Calculated results with some random noise added

[approximate hybrid DFT (HSE06)] hexagonal GeO₂, v_O–v_O complex (remark: at or just beyond a band edge in HSE06): double acceptor level (−1/−2) above Ev = 5.19 eV
[approximate DFT (r2SCAN)] InP (No. 216), Si–vacancy pair moving on the In sublattice, zinc-blende, q=-2: migration barrier for 3D percolation = 3.29 eV